Estimates, from a fitted model

# ML-estimated enthalpy of formation ΔH_f [eV atom⁻¹]; ML-estimated thermal conductivity κ [W/(m K)]
Au-Bi compound Au₃Bi | 0.03 27.8
platinum germanide Pt₃Ge₄ | -0.41 17.7
KW2O6 (Fd-3m) | -2.24 10.1
SiBMo | -0.45 30.0
AgEuLiKS₃ | -1.43 1.23
europium oxide EuO₂ | -2.91 5.4
GaF5 | -1.93 2.82
cobalt iodide CoI₃ (P2₁/c) | -0.27 1.09